Rough figures, taken from calculations and perturbed at random

1. α-Al2O3 (R-3c), F on O's site next to Mg on Al's site: approximate HSE06 E_b for F_O⁺¹ + Mg_Al⁻¹ ⇌ (F_O-Mg_Al)⁰ (positive = bound) 0.47 eV
2. cubic yttrium(III) oxide (Y₂O₃) (Ia3̄, cubic), V_Y-mediated Hf_Y diffusion, bixbyite, charge state -2: approximate r2SCAN migration barrier in all three dimensions 3.09 eV
3. cubic elemental silicon (Si) (Fd3̄m, cubic), interstitial lanthanum diffusion, diamond-cubic, charge state +3: approximate r2SCAN (remark: At the highest saddle the closed shell isn't the lowest electronic state; If the spin changes on the way, to 2 unpaired electrons, the barrier in r2SCAN could be as low as 0.94 eV; If the spin changes on the way, to 2 unpaired electrons, the barrier in HSE06 could be as low as 1.17 eV) migration barrier in all three dimensions 1.08 eV
4. 3C-SiC (F-43m), Al on Si's site next to C on Si's site: approximate HSE06 (remark: Al_Si(0) may not be converged) E_b for Al_Si⁰ + C_Si⁰ ⇌ (Al_Si-C_Si)⁰ (positive = bound) 0.04 eV
5. monoclinic gallia, V_O–Hf_Ga complex: approximate HSE06 E_b for Hf_Ga⁺¹ + V_O⁰ ⇌ (Hf_Ga-V_O)⁺¹ (positive = bound) -0.54 eV
6. monoclinic HfO2 (P21/c), In on Hf's site next to Sc on Hf's site: approximate HSE06 (remark: the host may rearrange around In_Hf–Sc_Hf(+1); the host may rearrange around In_Hf(+1)) E_b for In_Hf⁺¹ + Sc_Hf⁰ ⇌ (In_Hf-Sc_Hf)⁺¹ (positive = bound) 0.04 eV
7. CaF2 (Fm-3m), La on Ca's site next to La on Ca's site: approximate HSE06 E_b for La_Ca⁺¹ + La_Ca⁺¹ ⇌ (La_Ca-La_Ca)⁺² (positive = bound) -0.44 eV
8. wurtzite gallium mononitride, Zn_Ga–Mn_Ga complex: approximate HSE06 E_b for Mn_Ga⁺¹ + Zn_Ga⁻¹ ⇌ (Mn_Ga-Zn_Ga)⁰ (positive = bound) 0.97 eV
9. zinc-blende indium monophosphide, N_P–Mg_In complex: approximate HSE06 E_b for Fermi energy at the valence band edge (positive = bound) 0.69 eV
10. cubic carbon (C) (Fd3̄m, cubic), interstitial argon diffusion, diamond-cubic, charge state 0: approximate r2SCAN (remark: At the highest saddle the closed shell isn't the lowest electronic state) migration barrier in all three dimensions 2.91 eV
11. α-quartz SiO2 (P3221), Hf on Si's site next to Sn on Si's site: approximate HSE06 (remark: the host may rearrange around Hf_Si–Sn_Si(-1)) (−1/0) defect level below the bottom of the conduction band 2.41 eV
12. cubic Sc2O3 (Ia-3), Si on Sc's site next to interstitial H: approximate HSE06 (−2/0) defect level above the top of the valence band 5.22 eV